ML-r²SCAN+rVV10 gives the S–Sn antisite pair in stannous sulfide (SnS) in No. 62 (charge: 0) a site-exchange energy for two neighboring atoms of 3.72 eV.
ML-r2SCAN meta-GGA gives the Ca–Ag antisite pair in Ca₁₈Ag₂SnN₁₅ in No. 4 (charge: 0) a site-exchange energy for two neighboring atoms of 1.67 eV.
ML-r2SCAN meta-GGA predicts that the B–Ta antisite pair in tantalum monoboride (TaB) in No. 225 (charge: 0) has a site-exchange energy for two neighboring atoms of 13.33 eV.
ML-r2SCAN meta-GGA gives the Fe–Nb antisite pair in Nb₄Fe₂Sn in No. 227 (charge: 0) a site-exchange energy for two neighboring atoms of 0.50 eV.
ML-r2SCAN meta-GGA predicts that the Bi–W antisite pair in scheelite-type sodium bismuth double tungstate in No. 82 (charge: 0) has a site-exchange energy for two neighboring atoms of 2.87 eV.
ML-r2SCAN meta-GGA predicts that the Sc–N antisite pair in ScTa₂N in No. 21 (charge: 0) has a site-exchange energy for two neighboring atoms of 7.08 eV.
ML-r2SCAN meta-GGA predicts that the Pt–Ge antisite pair in Ni₂Pt₃Ge in No. 65 (charge: 0) has a site-exchange energy for two neighboring atoms of 0.60 eV.
ML-r2SCAN meta-GGA predicts that the Pd–Zn antisite pair in Pd₅Zn in No. 65 (charge: 0) has a site-exchange energy for two neighboring atoms of 0.24 eV.
ML-r2SCAN meta-GGA predicts that the Sn–Pd antisite pair in CaPd₂Sn in No. 194 (charge: 0) has a site-exchange energy for two neighboring atoms of 1.52 eV.
ML-r2SCAN meta-GGA gives the B–Ir antisite pair in Ir₆P₅B₂ in No. 189 (charge: 0) a site-exchange energy for two neighboring atoms of 2.81 eV.
ML-r2SCAN meta-GGA gives the W–Ni antisite pair in WNiRu in No. 63 (charge: 0) a site-exchange energy for two neighboring atoms of 1.17 eV.
ML-r²SCAN+U gives the Bi–Sr antisite pair in BiSr₂BAs₂O₁₀ in No. 11 (charge: 0) a site-exchange energy for two neighboring atoms of 0.77 eV.